1. copper(I) chloride (110)/t-HfO2(100) stack: ML-r2SCAN+rVV10 with HSE06 band edges valence offset (film less substrate) 3.00 eV
2. Cu2SbTe2 (R-3m), (10-14) surface: ML-r2SCAN adsorption energy of H by r2SCAN 0.27 eV
3. tantalum digermanide (0001)/gallium arsenide (110) interface: ML-r2SCAN+rVV10 with HSE06 band edges (remark: this method failed a lab check) electron barrier 0.69 eV
4. bismuth gallium phosphide (Bi5GaP) (P4/mmm): ML-r2SCAN (remark: without LO-TO splitting) highest zone-center phonon 217 cm⁻¹
5. gallium phosphide (GaP) (F-43m), O_P: ML-r2SCAN (remark: further charges may be stable) transition level above valence band (0/-1) 1.54 eV
6. Tm2SiO5 (P-1), Zr_Tm: ML-HSE06 (remark: further charges may be stable; 4f levels left out) transition level above valence band (0/-1) 6.26 eV
7. In0.625Ga0.375Sb/aluminum antimonide, (001) orientation, at the in-plane lattice constant of In0.8125Al0.1875P: ML-HSE06 with spin–orbit coupling (remark: this method failed a lab check) hole barrier from the first layer into the second 0.67 eV
8. In0.5Al0.125Ga0.375As0.125Sb0.875/In0.875Al0.125As0.125Sb0.875, (001) orientation, at the in-plane lattice constant of In0.5Al0.125Ga0.375As0.125Sb0.875: ML-HSE06 with spin–orbit coupling (remark: this method failed a lab check) hole barrier from the first layer into the second -0.10 eV
9. iridium(111) bonded to scandium disilicate (111) (thortveitite structure): ML-r2SCAN+rVV10 (remark: this method failed a lab check) work of separation 1.01 J/m²
10. a-SrO/silicon heterojunction: ML-r2SCAN with hybrid band edges (remark: a learned potential made the glass; this method failed a lab check) electron barrier 0.71 eV
11. WSi2N4 monolayer supported on titanium nitride (100): ML-r2SCAN+rVV10 with HSE06 band edges (remark: this method failed a lab check) electron barrier 0.08 eV
12. Sr3La(SiN2)2F5 (P42/mnm), Sr migration by the interstitial mechanism, charge: 2, path: the easiest: ML-HSE06 on a learned potential's paths migration barrier 0.91 eV
13. palladium(001) bonded to tellurium dioxide (100) (paratellurite structure): ML-r2SCAN+rVV10 (remark: this method failed a lab check) work of separation 0.91 J/m²
14. PbZr0.25Sn0.75O3/CaZr0.75Hf0.25O3, (001) orientation, at the in-plane lattice constant of PbHf0.5Ti0.5O3: an ML model of a dielectric-dependent hybrid with spin–orbit coupling (remark: this method failed a lab check) hole barrier from the first layer into the second 0.91 eV
15. antimonene monolayer supported on molybdenum(100): ML-r2SCAN+rVV10 with HSE06 band edges (remark: this method failed a lab check) electron barrier 1.09 eV
16. strontium(111) bonded to calcium molybdate (001) (scheelite structure): ML-r2SCAN+rVV10 with HSE06 band edges electron barrier 0.36 eV
17. amorphous Sb6Te84Se10: ML-r2SCAN+rVV10 (remark: a learned potential made the glass) formation energy 0.10 eV/atom
18. MoSSe monolayer (S side down) supported on titanium nitride (110): ML-r2SCAN+rVV10 with HSE06 band edges (remark: this method failed a lab check) electron barrier 0.31 eV
19. glassy P0.77Hf0.23O2.385: ML-r2SCAN (remark: a learned potential made the glass) static dielectric constant 6.19
20. silver iridium sulfide (AgIrS2) (P2_1/m), neutral V_S, S-rich: ML-r2SCAN+rVV10 formation energy 2.59 eV
21. SrCuCrS3 (P21/m), S migration by the interstitial mechanism, path: the easiest: ML-r2SCAN+rVV10 on a learned potential's paths migration barrier 0.53 eV
22. K2(OH)(SeH) (P42/m), (110) surface: ML-r2SCAN+rVV10 surface energy 0.31 J/m²
23. barium ruthenium aluminum boride (BaRu2Al2B) (P4/mmm): ML-r2SCAN phonon-limited resistivity at 300 K 25.6 μΩ cm
24. thallium magnesium oxide (Tl2MgO4) (Fd-3m): ML-HSE06 predicted band gap 1.68 eV
25. copper thorium selenide (CuTh4Se3) (I4/mmm): ML-r2SCAN phonon-limited resistivity at 300 K 35.4 μΩ cm
26. SrZnMnSe3 (Cmcm), Zn migration by the interstitial mechanism, charge: 2, path: the easiest: ML-HSE06 on a learned potential's paths migration barrier 0.45 eV
27. glassy Zr0.55Si0.45OxNy (N/(N+O) = 0.25): ML-r2SCAN+rVV10 (remark: a learned potential made the glass) formation energy -2.80 eV/atom
28. dicobalt silicide in contact with c-BN(001): ML-r2SCAN with HSE06 band edges (remark: this method failed a lab check) electron barrier 3.47 eV
29. manganese cobalt boride (MnCo3B8) (Pc): ML-PBEsol phonon-limited resistivity at 300 K 32.4 μΩ cm
30. Ir(111) on In2O3(11−20) (corundum structure): ML-r2SCAN+rVV10 (remark: this method failed a lab check) work of separation 1.85 J/m²
31. bismuth oxyiodide monolayer supported on vanadium nitride (100): ML-r2SCAN+rVV10 with HSE06 band edges (remark: this method failed a lab check) electron barrier -0.51 eV
32. ZrNi12Ga3 (P4/mmm), (001) surface: ML-r2SCAN surface energy 2.16 J/m²